Estimated by a model fitted to DFT

ML-estimated r2SCAN meta-GGA run on monoclinic hafnium oxide (HfO2) (P21/c), vacancy-mediated P diffusion on the Hf sublattice, monoclinic, 3- charge state finished: migration barrier = 4.62 eV